| crystal | space group | system | theory | remark | result |
|---|---|---|---|---|---|
| amorphous SiO2/HfO2 with an oxide layer of 50% Ca and 50% Yb, at 10.9×10¹⁴ cations/cm² | - | - | ML-r²SCAN | a learned potential made the glass; this method failed a lab check; the HfO2 is largely crystalline | Vth change -0.602 V |
| C$_{14}$H$_{16}$N$_{4}$O$_{3}$ (1$\bar{1}$0) surface | P$\bar{1}$ | from the bulk band edges | ML-HSE06 | - | IP 5.78 eV |
| V/H-terminated diamond(001) metal-semiconductor junction | - | - | ML-r²SCAN with HSE06 band edges | this method failed a lab check | n-type Schottky barrier 4.72 eV |
| Ru$_{2}$V$_{3}$ | I4/mmm | migration of the Ru vacancy, path: the easiest | ML-r²SCAN on a learned potential's paths | - | migration energy barrier 1.97 eV |
| F$_{4}$Fr$_{3}$K | Cmmm | - | ML-HSE06 | - | estimated energy gap 6.22 eV |
| As$_{3}$CdGa$_{3}$S$_{2}$Zn (010) surface | Cmc2$_{1}$ | from the bulk band edges | ML-HSE06 | - | IP 5.40 eV |
| amorphous As39Ge13Si11Sn37 | - | - | ML-r²SCAN+rVV10 | a learned potential made the glass | E$_{form}$ 0.03 eV atom⁻¹ |
| F$_{6}$K$_{2}$Pa (221) surface | P4$_{2}$/mnm | - | ML-r²SCAN | - | E$_{surf}$ 0.30 J/m² |
| MgRh$_{2}$Y | Fm$\bar{3}$m | neutral vacancy on the Rh sublattice (V$_{Rh}$), μ_Rh at the Rh-rich limit | ML-r²SCAN | - | defect formation enthalpy ΔH$_{f}$ 1.14 eV |
| AlAs0.5P0.5/In0.4375Ga0.5625As0.5625P0.4375 on InP(001) | - | - | ML-HSE06+SOC | this method failed a lab check | valence band lineup (AlAs$_{0.5}$P$_{0.5}$ measured from In$_{0.4375}$Ga$_{0.5625}$As$_{0.5625}$P$_{0.4375}$) -0.40 eV |
| N$_{2}$WZr | R$\bar{3}$m | - | ML-r²SCAN, from the Fermi surface | - | average unscreened plasma frequency 7.79 eV |
| TiMnPd6 | P4/mmm | (112) surface | ML-r²SCAN | - | work function 4.73 eV |